Values estimated by a neural network for possibly hypothetical materials:

crystal & space group & theory & mean atomic volume [Å3/atom] \\
\hline
Ta$_2$Mo$_3$ & P4/mmm & ML-r²SCAN & 16.6 \\
La4AsZr3 & I4/mmm & ML-r²SCAN+rVV10 & 28.2 \\